Q: What does ML-r2SCAN+rVV10 give for a film of cubic Li2Se(111) on CrB-type TaB(001) (remark: this method failed a lab check)?
A: The work of separation is 1.27 J/m².

Task: estimate the ML-r2SCAN+U result for Rb2KVF6 (space group P2_13, #198).
Answer: hole mass 44 m_e

Task: estimate the ML-r²SCAN result for TiSb(PO4)3 (space group R-3, #148).
Answer: predicted band gap 3.38 eV

Task: estimate the ML-r2SCAN+rVV10 with HSE06 band edges result for tetragonal CuGaS2(101) with a 4H SiC(10-10) overlayer.
Answer: valence offset (film less substrate) -0.57 eV

Q: What does ML-r²SCAN give for amorphous lanthanum aluminum zirconium oxide (Al/(La+Al+Zr) = 0.28, Zr/(La+Al+Zr) = 0.19) (remark: a learned potential made the glass)?
A: The static dielectric constant is 20.9.

Task: estimate the ML-HSE06+SOC result for the interface of Ge0.90625Si0.09375 with Cd0.4375Zn0.5625S grown on GaAs(001) (remark: this method failed a lab check).
Answer: electron barrier from the first layer into the second -0.22 eV

Task: estimate the ML-r2SCAN and r2SCAN+rVV10 result for ZnAl2O2Se2 (space group Fddd).
Answer: static dielectric constant 10.0

Task: estimate the ML model of a dielectric-dependent hybrid+SOC result for the interface of β-Al1.25In0.5Ga0.25O3 with β-Al1.25In0.25Ga0.5O3 grown on β-Al1.25In0.5Ga0.25O3(−201) (remark: this method failed a lab check).
Answer: hole barrier from the first layer into the second 0.22 eV

Q: What does ML-HSE give for RbSrBr3 (space group Pnma)?
A: The electronic permittivity is 2.67.

Q: What does ML-r2SCAN+rVV10 give for a film of cubic ScS(100) on tetragonal MgF2(110) (remark: this method failed a lab check)?
A: The work of separation is 0.52 J/m².

Task: estimate the ML-r²SCAN result for Be5Co3Re3B4(100) surface (space group C2, #5).
Answer: surface energy 2.68 J/m²

Q: What does ML-G0W0 with spin-orbit coupling give for LaIn2As3 (space group Cc, #9)?
A: The predicted band gap is 0.75 eV.